ScGa3 on InGaP2(001) was studied in ML-r2SCAN meta-GGA, where its γ_int equals 0.1 J/m².
Within ML-r2SCAN meta-GGA, the Fe/InAlAs₂(001) contact is found to have a γ_int of 3.3 J/m².
Within ML-r2SCAN meta-GGA, the Ca₂In/ZnTe(001) contact is found to have a γ_int of -1.8 J/m².
Within ML-r2SCAN meta-GGA, the Ta₂Se/AlN(10-10) contact is found to have a γ_int of 1.8 J/m².
Within ML-r2SCAN meta-GGA, the TaGe₂/In₂AsP(001) contact is found to have a γ_int of 1.1 J/m².
Within ML-r2SCAN meta-GGA, the HfAl₃/Si(001) contact, with O segregation is found to have a γ_int of 0.2 J/m².
Within ML-r2SCAN meta-GGA, ScPt on ZnSe(110) is found to have a γ_int of -0.1 J/m².
Within ML-r2SCAN meta-GGA, the Zr₅Ge₃/Si(001) contact, with Se segregation is found to have a γ_int of 0.3 J/m².
Within ML-r2SCAN meta-GGA, the Zr₃In/SiGe(110) contact is found to have a γ_int of -0.4 J/m².
Within ML-r2SCAN meta-GGA, LaNi3 on BP(001) is found to have a γ_int of -0.2 J/m².
Zr on InGaP2(001) was studied in ML-r2SCAN meta-GGA, where its γ_int equals -2.3 J/m².
the Ta/GaN(000-1) contact was studied in ML-r2SCAN meta-GGA, where its γ_int equals -0.3 J/m².
Within ML-r2SCAN meta-GGA, ScNi2 on InGaP2(110) is found to have a γ_int of -0.2 J/m².
the Ba/GaN(10-10) contact was studied in ML-r2SCAN meta-GGA, where its γ_int equals 0.5 J/m².
the TaIr/CdS(10-10) contact was studied in ML-r2SCAN meta-GGA, where its γ_int equals 1.0 J/m².
the W/CdTe(001) contact was studied in ML-r2SCAN meta-GGA, where its γ_int equals 2.1 J/m².
the ScAs/SiGe(110) contact was studied in ML-r2SCAN meta-GGA, where its γ_int equals 1.0 J/m².
the Ru₂Si/4H-SiC(000-1) contact was studied in ML-r2SCAN meta-GGA, where its γ_int equals 1.5 J/m².
Within ML-r2SCAN meta-GGA, MoNi3 on H-terminated diamond(110) is found to have a γ_int of 1.5 J/m².
the Er₅Ga₃/InAlP₂(001) contact was studied in ML-r2SCAN meta-GGA, where its γ_int equals -1.5 J/m².
Within ML-r2SCAN meta-GGA, the Co₂Si/Si(111) contact, with Ir segregation is found to have a γ_int of 0.0 J/m².
the PdGa/Ge(001) contact was studied in ML-r2SCAN meta-GGA, where its γ_int equals 0.9 J/m².
La5Si3 on AlGaN2(000-1) was studied in ML-r2SCAN meta-GGA, where its γ_int equals 0.4 J/m².
the TaAl₃/H-terminated diamond(001) contact was studied in ML-r2SCAN meta-GGA, where its γ_int equals 2.0 J/m².